Estimated by a model fitted to DFT

{"compound": "Fm-3m SrCl2(111) on R-3c InF3(0001)", "method": "ML-predicted r²SCAN+rVV10", "work of separation [J m-2]": 0.51}
{"compound": "bct In (001)/orthorhombic TiGe₂ (010)", "method": "ML-predicted r²SCAN+rVV10", "work of separation [J m-2]": 1.52}
{"compound": "cubic KCl (110)/rhombohedral ZnSnF₆ (011̄2)", "method": "ML-predicted r²SCAN+rVV10", "work of separation [J m-2]": 0.5}
{"compound": "Pnma LaInO3(100) on I4mm BaSrTi2O6(110) [perovskite (100)]", "method": "ML-predicted r²SCAN+rVV10", "work of separation [J m-2]": 1.61}
{"compound": "orthorhombic LaRh (001)/body-centered cubic W (110)", "method": "ML-predicted r²SCAN+rVV10", "work of separation [J m-2]": 3.22}
{"compound": "cubic Ca (111)/cubic SrTl (110)", "method": "ML-predicted r²SCAN+rVV10", "work of separation [J m-2]": 1.1}
{"compound": "tetragonal CoSn₂ (101)/trigonal Hf₂N₂S (0001)", "method": "ML-predicted r²SCAN+rVV10", "remark": "this method failed a lab check: work of separation", "work of separation [J m-2]": 0.82}
{"compound": "anti-ThCr2Si2-type La₂BiO₂ (103)/trigonal CaMg₂Sb₂ (0001)", "method": "ML-predicted r²SCAN+rVV10", "remark": "this method failed a lab check: work of separation", "work of separation [J m-2]": 0.97}
{"compound": "tetragonal Mo₅Ge₃ (100)/cubic HoTe (100)", "method": "ML-predicted r²SCAN+rVV10", "work of separation [J m-2]": 1.78}
{"compound": "H-phase Ti₂AlN (0001)/hexagonal ZnS (0001)A", "method": "ML-predicted r²SCAN+rVV10", "remark": "this method failed a lab check: work of separation", "work of separation [J m-2]": 2.21}
{"compound": "tetragonal PdHg (101)/tetragonal ScPO₄ (110)", "method": "ML-predicted r²SCAN+rVV10", "remark": "this method failed a lab check: work of separation", "work of separation [J m-2]": 0.43}
{"compound": "I4/m Ba2CaWO6(001) on C2/m Ga2O3(100)", "method": "ML-predicted r²SCAN+rVV10", "work of separation [J m-2]": 1.48}
{"compound": "P6222 TaGe2(10-10) on P4/mmm TiAl(101)", "method": "ML-predicted r²SCAN+rVV10", "work of separation [J m-2]": 3.37}
{"compound": "tetragonal SrO₂ (001)/cubic PbTiO₃ (100)", "method": "ML-predicted r²SCAN+rVV10", "work of separation [J m-2]": 0.66}
{"compound": "P6422 TaSi2(0001) on I222 Ag2BaSnS4(010)", "method": "ML-predicted r²SCAN+rVV10", "remark": "this method failed a lab check: work of separation", "work of separation [J m-2]": 1.38}
{"compound": "I4/mmm Bi2O2Se(112) on Pca21 Bi2MoO6(120)", "method": "ML-predicted r²SCAN+rVV10", "work of separation [J m-2]": 0.65}